- CaNbFe11 (space group C2/m): ML-DFT-r2SCAN optical reflectivity R at 650 nm 58.3 %